# Surrogate-model predictions for known or invented materials (not simulated directly)

With ML-DFT-r2SCAN, we obtain for La3Ir2Ga4 [C2/m] an elastic shear modulus of 29.8 GPa.
Calculations on SrHf4O5 [P2/m] with ML-DFT-r2SCAN yield an elastic shear modulus of 110 GPa.
With ML-DFT-r2SCAN, we obtain for Au2CoCu [#123] an elastic shear modulus of 41.5 GPa.
Calculations on C12H12EuNaO12 [#20] with ML-r²SCAN+rVV10 yield an elastic shear modulus of 13.5 GPa.
With ML-DFT-r2SCAN, we obtain for CuAg5Se4 [#71] an elastic shear modulus of 13.1 GPa.
Calculations on Mo3Ga9Nb12C4 [#227] with ML-r²SCAN+rVV10 yield an elastic shear modulus of 124 GPa.
Calculations on Mn2Eu5O12 [#12] with ML-DFT-r2SCAN yield an elastic shear modulus of 65 GPa.
With ML-r²SCAN+U, we obtain for CoTlAsF8 [#51] an elastic shear modulus of 14.1 GPa.